Formula & Symmetry & Functional & Bulk modulus [GPa] \\
\hline
Rb2OsO2Cl4 & I4/mmm, No. 139 & ML-r2SCAN+rVV10 & 19 \\
TiAl5 & P2/m, No. 10 & ML-r2SCAN & 101 \\
Sc3TaNbN5 & R-3m, No. 166 & ML-r2SCAN & 266 \\
ZrMnIn6 & P4/mmm, No. 123 & ML-r2SCAN & 69 \\